crystal  symmetry  system  functional  result
orthorhombic Dy₂Co₃Ge₅  #72  neutral V_{Co} defect, Co-rich chemical potentials  ML-r2SCAN  defect formation energy 0.70 eV
C12H18O5  Pc  -  ML-r²SCAN+rVV10  bulk modulus 12.6 GPa